Estimated by a model fitted to DFT

Within ML-estimated hybrid DFT (HSE06), the Mo_Ca-F_Ca complex in cubic CaF2 is found to have a binding energy (positive if they attract) (F_Ca(-3) + Mo_Ca(-1) → F_Ca–Mo_Ca(-4)) of 1.4 eV.

The O_i-C_O complex in baddeleyite (ZrO2) was studied in surrogate hybrid DFT (HSE06), where its binding energy (positive if they attract) (C_O(-2) + O_i(-2) → C_O–O_i(-4)) equals -0.59 eV.